These notes report only estimates from a machine-learned model of what the named methods would give, not calculations or measurements. Some random noise has been added.

Note on substitutional Sb on the Si site at the boundary between Si(110) and a film of Er (remark: an idealized interface): segregation energy (energy change on moving the dopant from inside the semiconductor to its most stable interface site) with ML-predicted r2SCAN is -1.5 eV.
Method: ML-predicted r2SCAN; property: dopant segregation energy (positive if the dopant prefers the semiconductor interior to every interface site); structure: the NbIr3 (relaxed from COD 1538111)/Ge(110) interface with an interstitial Hf atom (remark: an idealized interface); value: -4.0 eV.
Note on Mo2C on Si(110) with S at a site normally held by Si at the interface (remark: an idealized interface): segregation energy (minimum dopant energy over interface sites minus its energy within the semiconductor) with ML-predicted r2SCAN is -2.5 eV.
The short answer is that the ML-predicted r2SCAN dopant segregation energy for substitutional Sb on the Si site at an interface site in the Ti2In5/Si(001) stack (remark: an idealized interface) is -0.89 eV.
If ML-predicted r2SCAN is used for substitutional Mg in the interfacial region of ScGa2 (relaxed from COD 1523235)/Si(001) (remark: an idealized interface), the resulting interfacial dopant segregation energy is -2.85 eV.
Estimated best-site segregation energy (interface minus semiconductor interior) for one S atom in place of a host Ge atom located at the Ge(001)/VRh boundary (remark: an idealized interface) (ML-predicted r2SCAN): about -2.12 eV.
In the ML-predicted r2SCAN description of the Er5Si3/Ge(111) interface with substitutional N on the Ge site (remark: an idealized interface), the interfacial dopant segregation energy is -4.1 eV.
Our ML-predicted r2SCAN estimate of the minimum segregation energy (interface minus semiconductor interior, at the most favourable site) for the Er (hcp)/Si(111) heterointerface hosting an interstitial W atom (remark: an idealized interface) is about -1.3 eV.
Q: What is the ML-predicted r2SCAN interfacial segregation energy (energy at the preferred interface site, taking the semiconductor interior as zero) for a single F interstitial at the junction of CoSi2 and Ge(110) (remark: an idealized interface)? A: about -0.9 eV.
Using ML-predicted r2SCAN, we find that the interface segregation energy (referenced to the dopant inside the semiconductor, negative if the best interface site attracts it) for an interface between GdSi and Si(110) containing one Cl atom in an interstitial position (remark: an idealized interface) is -6.51 eV.
What does ML-predicted r2SCAN give for the bulk-to-interface transfer energy (dopant energy at the best interface site minus that in the semiconductor) of an interface between TiPt3 and Ge(001) containing Na at an interstitial site (remark: an idealized interface)? about -0.9 eV.
As for C substituting for Si at the interface of ScPd2Ga on Si(001) (remark: an idealized interface), the solute segregation energy (energy with the dopant at its preferred interface site less that with it in the semiconductor) with ML-predicted r2SCAN comes out at -0.6 eV.
The predicted segregation energy (negative when the best interface site is more stable than a site inside the semiconductor) for N occupying one Si site at the interface of SiGe(001) with an overlayer of EuSi2 (remark: an idealized interface), using ML-predicted r2SCAN, is about -1.2 eV.
For one F atom in an interstitial position at the buried interface of MoIr3 (relaxed from COD 1523680)-covered SiGe(001) (remark: an idealized interface), we find the ML-predicted r2SCAN interface segregation energy (referenced to the dopant inside the semiconductor, negative if the best interface site attracts it) to be about -1.3 eV.
The minimum segregation energy (interface minus semiconductor interior, at the most favourable site) obtained with ML-predicted r2SCAN for the Ga-on-Ge substitution at the buried interface of Gd5Si3 (relaxed from COD 1533596)-covered Ge(111) (remark: an idealized interface) is -0.2 eV.
